{"compound": "amorphous As0.51Ge0.31S0.18", "method": "ML-r²SCAN with HSE06's shift", "remark": "a learned potential made the glass; this method failed a lab check", "predicted Tauc-plot optical bandgap [eV]": 0.72}
{"compound": "NdAgCl4", "space_group": "P3", "method": "ML-r²SCAN+rVV10", "m_h* [m_e]": 4.6}
{"compound": "InZrCu", "space_group": "C2/m", "system": "(31-1) surface", "method": "ML-r2SCAN", "work function φ [eV]": 4.16}
{"compound": "MgSSe (Se content 81.25%)/Hg0.5625Cd0.4375S0.4375Se0.5625 heterostructure on InP(110)", "method": "ML-HSE06 + spin-orbit coupling", "remark": "this method failed a lab check", "CBM of Hg0.5625Cd0.4375S0.4375Se0.5625 relative to MgS0.1875Se0.8125 [eV]": -1.58}
{"compound": "amorphous In77Sb23 oxide", "method": "ML-r2SCAN", "remark": "a learned potential made the glass", "static relative permittivity": 15.9}
{"compound": "Ac2HfO5", "space_group": "P-421m", "method": "ML-r²SCAN+rVV10", "predicted E_g [eV]": 3.91}
{"compound": "CuGa3P2S2", "space_group": "P-4m2", "method": "ML-r2SCAN", "modulus of rigidity (G) [GPa]": 46.6}
{"compound": "Ba6RhPb3I6Br3", "space_group": "P-3m1", "method": "ML-GW (G0W0 from r²SCAN)", "predicted E_g [eV]": 1.31}